crystal  space group  system  method  result
Tl$_{2}$Ti$_{4}$O$_{11}$  C2/c  for T = 300 K  ML-r²SCAN  coherence contribution to lattice thermal conductivity in percent 37.5
AgTaS$_{3}$  Pnma  for T = 300 K  ML-r²SCAN  lattice thermal conductivity at a grain size of 100 nm 1.54 W m-1 K-1
HfCuB  P-62m  -  ML-r²SCAN  imaginary part of the interband dielectric function at 5 eV 9.4
TiTaIr$_{6}$  P-6m2  -  ML-r²SCAN  luminous transmittance of a 10 nm thick film 12.4 %